Machine-learning estimates for known or invented materials (not simulated directly)

ML-r2SCAN+U predicts that cupric pyrophosphate (P21/c, no. 14) (300 K) has a κ_lat without phonon-isotope scattering of 2.1 W m-1 K-1.
ML-r2SCAN gives Cu2MgSnSeTe3 (Cm, no. 8) an isotopically pure average lattice thermal conductivity at room temperature (r2SCAN, BTE) of 6 W m-1 K-1.
ML-r2SCAN predicts that CeU2N9O24 (P1, no. 1) has an isotopically pure average lattice thermal conductivity at room temperature (r2SCAN, BTE) of 0.9 W m-1 K-1.
ML-r2SCAN gives the francium thallium fluoride Fr2Tl3F5 (C2/m, no. 12) (300 K) a κ_lat without phonon-isotope scattering of 0.5 W m-1 K-1.
ML-r2SCAN predicts that the sodium lithium tin oxide Na4Li2SnO5 (I4mm, no. 107) (300 K) has a κ_lat without phonon-isotope scattering of 3.0 W m-1 K-1.
ML-r2SCAN gives Ca2OCl2 (P21/c, no. 14) an isotopically pure average lattice thermal conductivity at room temperature (r2SCAN, BTE) of 1.9 W m-1 K-1.
ML-r2SCAN+rVV10 predicts that Tl3PbZrSe4I (P21/c, no. 14) has an isotopically pure average lattice thermal conductivity at room temperature (r2SCAN, BTE) of 0.4 W m-1 K-1.
ML-r2SCAN predicts that neodymium borate (Pnma, no. 62) has an isotopically pure average lattice thermal conductivity at room temperature (r2SCAN, BTE) of 4 W m-1 K-1.
ML-r2SCAN+rVV10 gives Ba2Zn3Cu6Si3Te10Se6 (P-1, no. 2) (300 K) a κ_lat without phonon-isotope scattering of 0.7 W m-1 K-1.
ML-r2SCAN predicts that Tb3Si2Se8Br (C2/c, no. 15) (300 K) has a κ_lat without phonon-isotope scattering of 0.5 W m-1 K-1.
ML-r2SCAN+U gives ordered Mg0.5Zn0.5UO4 (P21, no. 4) (300 K) a κ_lat without phonon-isotope scattering of 3.0 W m-1 K-1.
ML-r2SCAN predicts that KZr2CSeN9 (P-3m1) (at 300 K) has a κ_lat without phonon-isotope scattering of 2.2 W m-1 K-1.
ML-r2SCAN predicts that CuRh2BS4 (I-4) (at 300 K) has a κ_lat without phonon-isotope scattering of 9 W m-1 K-1.
ML-r2SCAN gives Li2InAlSe4 (I-4) (at 300 K) a κ_lat without phonon-isotope scattering of 7 W m-1 K-1.
ML-r2SCAN gives SrLi2GeS4 (P3221) an isotopically pure average lattice thermal conductivity at room temperature (r2SCAN, BTE) of 1.8 W m-1 K-1.
ML-r2SCAN predicts that ordered Mg0.4Zn0.6Se0.2Te0.8 (I-4m2, no. 119) has an isotopically pure average lattice thermal conductivity at room temperature (r2SCAN, BTE) of 10 W m-1 K-1.